Q: What does ML-HSE06 with spin–orbit coupling give for the In$_{0.6875}$Al$_{0.3125}$P–Al$_{0.5625}$Ga$_{0.4375}$As$_{0.375}$Sb$_{0.625}$ heterointerface on a (001) InP substrate (remark: this method failed a lab check)?
A: The band offset VBM(first layer) − VBM(second layer) is -0.81 eV.